Ba7 Bi6 La1 Rh6 in R-3m, #166
functional: ML-r2SCAN+rVV10
formation energy: -0.70 eV/atom